crystal, space group, method, strongest IR peak position [1/cm]
Ca2 In2 O5, "Ima2, orthorhombic", ML-r²SCAN, 338
Mn1 Ni3 O12 Ti4, "Im-3, cubic", ML-r²SCAN and HSE06, 215